1. B2CuP2O [No. 12]: ML-r2SCAN (remark: without LO-TO splitting) highest phonon wavenumber at q = 0 (without LO–TO splitting) 1128 cm^-1
2. CdNiF6 [No. 148]: ML-HSE06 estimated band-gap energy 3.78 eV
3. In4SnP2Se [I-42m]: ML-r2SCAN+rVV10 formation energy from the elements -0.29 eV/atom
4. Ba2HfZrN4 [No. 82], Va_{Hf}: ML-r2SCAN with HSE06 band edges (remark: further charges may be stable) transition level ε(+/0) measured from the VBM 1.55 eV